crystal & space group & method & electronic permittivity \\
\hline
MgPtB₂O₆ & #148 & ML-HSE & 3.97 \\
CoNi2AsO6 & P1 & ML-r2SCAN+U and HSE06 & 5.15 \\